Surrogate-model predictions

zinc-blende InP, nearest-neighbor pair of oxygen on the phosphorus site and a hafnium atom occupying an indium site
functional: estimated HSE06
binding energy associated with Hf_In(+1) + O_P(+1) → Hf_In–O_P(+2): -0.11 eV

rutile GeO2, Li_Ge-Cu_i complex
functional: ML-predicted HSE06
Fermi-level-dependent binding energy at the conduction band's bottom: 2.34 eV

monoclinic ZrO2, substitutional Be on the Zr sublattice next to I at an O site
functional: ML-HSE06
association energy for Be_Zr(+1) + I_O(+2) → Be_Zr–I_O(+3): 3.07 eV

α-quartz SiO2 (P3221), complex of gallium in place of one silicon atom and a hydrogen interstitial
functional: surrogate HSE06
binding energy (positive if they attract) (Ga_Si(0) + H_i(+1) → Ga_Si–H_i(+1)): 0.66 eV

4H-SiC, Cl at an interstitial site adjacent to P occupying one Si site
functional: surrogate HSE06
Fermi-level-dependent binding energy at the valence band's top: -0.32 eV

wurtzite ZnO (P63mc), tellurium in place of one oxygen atom beside gallium on the zinc site
functional: ML-predicted HSE06
fixed-charge binding energy (q = +1): 0.05 eV

rutile SnO2, H atom at an interstitial site beside an Ag atom occupying a Sn site
functional: ML-predicted HSE06
binding energy for E_F pinned at the valence band's top: 0.18 eV

zinc-blende ZnTe, Ti substituting for Zn beside I in place of one Te atom
functional: surrogate HSE06
binding energy (positive if they attract) (between neutral defects): 0.82 eV

2H-AlN, Mg_Al-Sc_Al pair
functional: ML-estimated HSE06
binding energy with the Fermi level at the conduction band's bottom: 0 eV

hafnon, HfSiO4, nearest-neighbor pair of substitutional tin on the hafnium sublattice and tin substituting for hafnium
functional: ML-HSE06
binding energy with the Fermi level at the valence band's top: -0.15 eV

silicon, Pt on Si's site next to interstitial Fe
functional: surrogate HSE06
E_B (neutral): 0.99 eV

HfZrO4 (Pc), nearest-neighbour configuration of S occupying one O site and substitutional Y on the Zr site, an ordered alloy
functional: ML-predicted HSE06
energy lowering upon pairing, S_O(-2) + Y_Zr(-1) → S_O–Y_Zr(-3): 0.06 eV

cubic CaF2, complex of substitutional Lu on the Ca sublattice and Si on the Ca site
functional: estimated HSE06
defect-pair binding energy for Lu_Ca(+1) + Si_Ca(0) → Lu_Ca–Si_Ca(+1): 0.36 eV

Cu2O (Pn-3m), titanium on the copper site beside sulfur at an oxygen site
functional: ML-predicted HSE06
binding energy associated with S_O(0) + Ti_Cu(+1) → S_O–Ti_Cu(+1): 0.07 eV

wurtzite GaN, Ge substituting for Ga as a nearest neighbour of Zn on the Ga sublattice
functional: surrogate HSE06
binding energy at E_F = the conduction band's bottom: 0.52 eV

diamond, complex of Ge at a site normally held by C and the O_i defect at nearest-neighbour separation
functional: ML-predicted HSE06
energy released by the reaction Ge_C(0) + O_i(-2) → Ge_C–O_i(-2): 0.66 eV

anatase (TiO2), Ge-on-Ti substitution paired with Nb at a site normally held by Ti at nearest-neighbour distance
functional: estimated HSE06
binding energy (positive if they attract) (Fermi level at the conduction band's bottom): 0.02 eV

SiGe, ordered as zinc blende (the real alloy is random), V_Si-Co_i pair
functional: estimated HSE06
binding energy (positive if they attract) (v_Si(-1) + Co_i(+1) → v_Si–Co_i(0)): 1.22 eV

tetragonal SrTiO3, Fe_Ti substitutional defect in the first coordination shell of one As atom in place of a host O atom
functional: ML-HSE06
stabilization energy of the pair in As_O(+5) + Fe_Ti(-1) → As_O–Fe_Ti(+4): 0.81 eV

β-Ga2O3, 1NN complex of Ag at a site normally held by Ga with a single H interstitial
functional: surrogate HSE06
fixed-charge binding energy for Ag_Ga(+1) + H_i(+1) → Ag_Ga–H_i(+2): 0.12 eV

monoclinic hafnia, complex formed by a Ba dopant on a Hf site and a vanadium interstitial
functional: ML-predicted DFT-HSE06
complex binding energy (neutral pair from neutral constituents, > 0 is attractive): 5.55 eV

cubic Sc2O3 (Ia-3), nearest-neighbor pair of molybdenum at a scandium site and carbon in place of one oxygen atom
functional: ML-estimated HSE06
association energy for C_O(0) + Mo_Sc(+1) → C_O–Mo_Sc(+1): 1.76 eV

β-Si3N4, In substituting for Si and Ga substituting for N on neighbouring sites
functional: ML-predicted HSE06
binding energy (positive if they attract) (between neutral defects): 2.58 eV

diamond-cubic Ge (Fd-3m), Lu replacing a Ge atom paired with a Na atom at an interstitial site
functional: ML-estimated HSE06
binding energy, neutral complex from neutral partners: 1.23 eV

zinc-blende GaAs (F-43m), Se_As substitutional defect as a nearest neighbour of a single La atom replacing Ga
functional: ML-predicted HSE06
binding energy with pair and constituents neutral: 0.22 eV

hexagonal La2O3, nearest-neighbor pair of a copper interstitial and iodine substituting for oxygen
functional: ML-estimated HSE06
defect-pair binding energy for I_O(+3) + Cu_i(+3) → I_O–Cu_i(+6): -0.78 eV

rhombohedral LaAlO3, substitutional N on the O sublattice paired with Zr in place of one Al atom
functional: estimated HSE06
neutral-state association energy: 3.74 eV

θ-Al2O3 (C2/m), first-neighbour pair formed by Ti on the Al sublattice and F occupying one O site
functional: ML-predicted HSE06
pair binding energy (F_O(+1) + Ti_Al(-1) → F_O–Ti_Al(0)): 1.21 eV

wurtzite BeO (P63mc), Si_Be substitution next to a N_i interstitial
functional: ML-HSE06
pair binding energy for a Fermi level at mid-gap: 2.55 eV

InGaZnO4 (P2/m), nearest-neighbour pair of the Mg_Ga substitutional defect and interstitial N, an ordered alloy
functional: ML-predicted HSE06
pair binding energy for a Fermi level at the valence band's top: 1.23 eV

α-SnO, nearest-neighbour pair of As occupying one Sn site and one Sr atom in place of a host Sn atom
functional: estimated HSE06
binding energy (positive if they attract) (As_Sn(-1) + Sr_Sn(0) → As_Sn–Sr_Sn(-1)): 0.32 eV

2H-tungsten disulphide, Mg incorporated on the W sublattice complexed with an interstitial vanadium atom
functional: ML-hybrid DFT (HSE06)
Eb for Fermi level in the middle of the gap (energy released on pairing): 2.75 eV